Q: What does ML-r2SCAN give for BiNi2Np4Mg6B3O24 (P-1)?
A: The energy offset ΔE to the next same-spin valence band is 0.076 eV.

Q: What does ML-r2SCAN+rVV10 give for RbGdCaS3 (Cmcm)?
A: The energy offset ΔE to the next same-spin valence band is 0.005 eV.

Task: estimate the ML-r2SCAN+U result for Cu3Co3FeF21 (P21/c).
Answer: energy offset ΔE to the next same-spin valence band 0.003 eV

Q: What does ML-r2SCAN+U give for Mn4La2Fe2O11 (Cmmm)?
A: The energy offset ΔE to the next same-spin valence band is 0.113 eV.

Q: What does ML-r2SCAN give for K3Cu2PuO6 (C2/m)?
A: The energy offset ΔE to the next same-spin valence band is 0.052 eV.

Task: estimate the ML-r2SCAN+rVV10 result for PuCs2I2Br4 (I4/mmm).
Answer: energy offset ΔE to the next same-spin valence band 0.019 eV

Task: estimate the ML-r2SCAN+U result for CuCo2As2O8 (P-1).
Answer: energy offset ΔE to the next same-spin valence band 0.173 eV

Q: What does ML-r2SCAN+U give for Co7ZnZr2SbO15 (P213)?
A: The energy offset ΔE to the next same-spin valence band is 0.002 eV.

Q: What does ML-r2SCAN+U give for Fe2CdF6 (P42/mnm)?
A: The energy offset ΔE to the next same-spin valence band is 0.003 eV.

Q: What does ML-r2SCAN give for AgNi4V4Li3O16 (P-1)?
A: The energy offset ΔE to the next same-spin valence band is 0.015 eV.

Q: What does ML-r2SCAN+U give for Mn5Cr(PO4)6 (P1)?
A: The energy offset ΔE to the next same-spin valence band is 0.225 eV.

Q: What does ML-r2SCAN give for PuLuO5 (C2/c)?
A: The energy offset ΔE to the next same-spin valence band is 0.069 eV.

Task: estimate the ML-r2SCAN+U result for ULiKI6 (P-31c).
Answer: energy offset ΔE to the next same-spin valence band 0.000 eV

Q: What does ML-r2SCAN give for SnCu2BaGe2F18 (P3m1)?
A: The energy offset ΔE to the next same-spin valence band is 0.007 eV.

Task: estimate the ML-r2SCAN+U result for Rh4Cu3YO12 (Im-3).
Answer: energy offset ΔE to the next same-spin valence band 0.000 eV

Q: What does ML-r2SCAN give for RuCaF6 (Fm-3m)?
A: The energy offset ΔE to the next same-spin valence band is 0.890 eV.